Machine-learning estimates (not simulated directly)

ML-r2SCAN+rVV10 run on indium zinc tungsten oxide glass (In0.51Zn0.28W0.21O1.675) (remark: a learned potential made the glass) finished: density = 6.7 g/cm³
ML-r2SCAN+rVV10 run on amorphous Zn80Mg16H4 oxide (remark: a learned potential made the glass) finished: density = 5.0 g/cm³
ML-r2SCAN+rVV10 run on lanthanum barium oxide glass (La0.6Ba0.4O1.3) (remark: a learned potential made the glass) finished: density = 5.8 g/cm³
ML-r2SCAN+rVV10 run on Bi46.9O18.6N34.5 glass (remark: a learned potential made the glass) finished: density = 7.8 g/cm³
ML-r2SCAN+rVV10 run on phosphorus zirconium lanthanum oxide glass (P0.52Zr0.37La0.11O2.205) (remark: a learned potential made the glass) finished: density = 3.9 g/cm³
ML-r2SCAN+rVV10 run on amorphous Si50La50 oxide (remark: a learned potential made the glass) finished: density = 4.7 g/cm³
ML-r2SCAN+rVV10 run on boron hafnium zirconium titanium oxide glass (B0.61Hf0.23Zr0.1Ti0.06O1.695) (remark: a learned potential made the glass) finished: density = 4.4 g/cm³
ML-r2SCAN+rVV10 run on amorphous Hf74Y26 oxide (remark: a learned potential made the glass) finished: density = 8.4 g/cm³
ML-r2SCAN+rVV10 run on indium aluminum germanium oxide glass (In0.47Al0.44Ge0.09O1.545) (remark: a learned potential made the glass) finished: density = 5.2 g/cm³
ML-r2SCAN+rVV10 run on indium tin silicon oxide glass (In0.47Sn0.47Si0.06O1.765) (remark: a learned potential made the glass) finished: density = 6.5 g/cm³
ML-r2SCAN+rVV10 run on Te-S-In glass (33 at.% S and 5 at.% In, balance Te) (remark: a learned potential made the glass) finished: density = 4.9 g/cm³
ML-r2SCAN+rVV10 run on Ti-Al-O glass (cation ratio Ti:Al = 89:11) (remark: a learned potential made the glass) finished: density = 3.9 g/cm³
ML-r2SCAN+rVV10 run on amorphous La65Co35 oxide (remark: a learned potential made the glass) finished: density = 6.1 g/cm³
ML-r2SCAN+rVV10 run on indium silicon tin tungsten oxide glass (In0.32Si0.3Sn0.24W0.14O1.98) (remark: a learned potential made the glass) finished: density = 5.4 g/cm³
ML-r2SCAN+rVV10 run on amorphous Si53Fe47 oxynitride with 16% N (remark: a learned potential made the glass) finished: density = 3.5 g/cm³
ML-r2SCAN run on Co-B-Zr glass (16 at.% B and 6 at.% Zr, balance Co) (remark: a learned potential made the glass) finished: density = 8.3 g/cm³
ML-r2SCAN+rVV10 run on titanium zirconium calcium niobium oxide glass (Ti0.61Zr0.18Ca0.11Nb0.1O1.94) (remark: a learned potential made the glass) finished: density = 4.2 g/cm³
ML-r2SCAN+rVV10 run on Hf-Ti-Ba-O glass (cation ratio Hf:Ti:Ba = 79:13:8) (remark: a learned potential made the glass) finished: density = 8.4 g/cm³
ML-r2SCAN+rVV10 run on amorphous Co55Al32Ca7Y6 oxynitride with 17% N (remark: a learned potential made the glass) finished: density = 4.4 g/cm³
ML-r2SCAN+rVV10 run on tantalum bismuth lutetium oxide glass (Ta0.43Bi0.3Lu0.27O1.93) (remark: a learned potential made the glass) finished: density = 8.6 g/cm³
ML-r2SCAN+rVV10 run on Se-As-In-B glass (28 at.% As, 16 at.% In and 6 at.% B, balance Se) (remark: a learned potential made the glass) finished: density = 4.8 g/cm³
ML-r2SCAN+rVV10 run on In-Se-S glass (37 at.% Se and 17 at.% S, balance In) (remark: a learned potential made the glass) finished: density = 5.5 g/cm³
ML-r2SCAN+rVV10 run on amorphous As18Sb21N47Se14 (remark: a learned potential made the glass) finished: density = 4.9 g/cm³
ML-r2SCAN+rVV10 run on zirconium titanium lanthanum oxide glass (Zr0.38Ti0.33La0.29O1.855) (remark: a learned potential made the glass) finished: density = 5.3 g/cm³